Estimates from a network trained on simulations for materials that may not exist.

AlN (000-1)–CaMg2 interface by ML-r2SCAN with HSE06 band edges (remark: this method failed a lab check) => n-type barrier height 2.1 eV
trigonal Ni13Hg15O28 (#147), vanadium at the nickel position by ML-HSE06 hybrid DFT (remark: further charges may be stable) => ε(0/−1) − Ev 1.9 eV